compound; space group; case; theory; remark; result
Ca7SnSi16O40; C2; -; ML-HSE06; -; magnetic moment 0.001 μB per atom
ScGa24Al7N32; P1; -; ML-r2SCAN; -; density of states effective mass for electrons 0.217 m_e
monoclinic Nd2Mn2O7; P2_1, monoclinic; -; ML-r2SCAN+U shifted to the HSE06 gap; -; optical birefringence (λ → ∞) 0.055
tetragonal Ir5Ga; P4/mmm, tetragonal; -; ML-r2SCAN; -; width of the energy range where the principal components of Re ε differ in sign 0.000 eV
Nb2IrPd; P4/mmm; -; ML-r2SCAN; -; atomisation energy per atom including spin-orbit effects 6.26 eV atom⁻¹
tetragonal NaScTiO4; P4/nmm, tetragonal; -; ML-r2SCAN; -; hole effective mass in the ab plane 1.87 m_e
Li3LaTe4; Cmmm; -; ML-r2SCAN+rVV10; -; daylight transmittance of a 10 nm film 79.2 %
rhombohedral Zn7Ni8CoO16; R-3m, rhombohedral; -; ML-r2SCAN+U; -; average acoustic velocity 3.94 km s⁻¹
rhombohedral Bi5Cu6; R-3c, rhombohedral; -; ML-r2SCAN; -; R at λ = 550 nm 67.6 %
Ba3MnSe3; Cm; -; ML-r2SCAN and HSE06; -; band strength A of the most intense IR absorption 223 km/mol
orthorhombic Dy4MnRhO10; Cmmm, orthorhombic; calculated at 300 K; ML-r2SCAN+U; -; median lifetime of the phonons responsible for heat conduction 13.1 ps
hexagonal Ti5Sn3; P6_3/mcm, hexagonal; neutral V_Ti center, titanium-rich environment; ML-r2SCAN; -; defect formation energy without geometry optimisation 1.75 eV
orthorhombic Ba2Mn2ZnF13; Cmce, orthorhombic; -; ML-r2SCAN shifted to the HSE06 gap; -; refractive index at 589 nm 1.64
Hf3ZrPd3S6O23; Pmna; -; ML-r2SCAN+rVV10 and HSE06; -; highest polar longitudinal optical phonon frequency 1220 cm-1
Sc6BiAs2Se3; C2/m; -; ML-r2SCAN; -; volume 21.6 Å³ per atom
Sr4BiGa2; I-42d; -; ML-r2SCAN+rVV10; -; ρλ 61.7 ×10⁻¹⁶ Ω m²
Sc6ZnMg; P4/mmm; -; ML-r2SCAN; -; total solar absorptance of an opaque surface 41.8 %
triclinic Lu2Cu2Si2Ni5Pt; P-1, triclinic; -; ML-r2SCAN; -; spin polarisation at the Fermi level -4 %
Tl2Ga2TeSe3; C2; -; ML-r2SCAN; -; ε0 − ε∞ 16.0
CoRhF6; R-3; -; ML-r2SCAN; -; atomisation energy per atom including spin-orbit effects 3.94 eV atom⁻¹
orthorhombic Hf4V2Ni3Pt2N3; Pmmm, orthorhombic; -; ML-r2SCAN; -; average acoustic velocity 3.32 km s⁻¹
trigonal SrMg2As2; P-3m1, trigonal; V_Mg center, at the defect's most favorable μ limit; ML-r2SCAN+rVV10 with HSE06 band edges; further charges may be stable; defect formation energy ΔHD,q (q = +1, EF = EV) 2.65 eV
P63/mmc MnSb(10-10) on P63/mmc InGaO3(11-20); -; -; ML-r2SCAN+rVV10 with HSE06 band edges; this method failed a lab check; EF − Ev at the interface 3.17 eV
triclinic Cu2Hf2O5; P1, triclinic; -; ML-r2SCAN; -; F_vib(600 K) -80 meV/atom